Crystal  Space group  Theory  Result
RbAsP2WS10  P21, No. 4  ML-r2SCAN+rVV10  hole mass 4.3 m_e
(CH6N3)(BF4)  R3m, No. 160  ML-r2SCAN+rVV10  hole mass 4.9 m_e
CsAg2PSe3S  Ama2, No. 40  ML-r2SCAN+rVV10  hole mass 0.77 m_e
La2Sc4Se9  P-3c1  ML-r2SCAN+rVV10  hole mass 0.71 m_e
C13H16N4OS  P-1  ML-r2SCAN+rVV10  hole mass 9.9 m_e
CsVF3  R-3m, No. 166  ML-r2SCAN+U  hole mass 33 m_e
Rb4SeS  R-3m  ML-r2SCAN+rVV10  hole mass 7.7 m_e
Ba4HfO6  R-3c, No. 167  ML-r²SCAN  hole mass 2.30 m_e
Tl6Sn3As2P4O18  C2  ML-r2SCAN+rVV10  hole mass 2.41 m_e
Mo3S7  P1  ML-r2SCAN+rVV10  hole mass 1.80 m_e
CsTlZnB2O5  P21/c, No. 14  ML-r²SCAN  hole mass 6.0 m_e
PbBi2V2O9  P-1  an ML model of a calculation of effective masses (r2SCAN on HSE06's structure, without spin-orbit coupling)  mean hole mass 2.42 mₑ
Rb2Pd3Se4  Fddd, No. 70  ML-r2SCAN+rVV10  hole mass 1.57 m_e
Ba31ZnO32  Pm-3m  ML-r²SCAN  hole mass 1.10 m_e
ordered Ba0.5Ca0.5S  R3m, No. 160  ML-r2SCAN+rVV10  hole mass 0.97 m_e
RbTaS3  Cmcm  ML-HSE06 with spin–orbit coupling  hole mass 0.60 m_e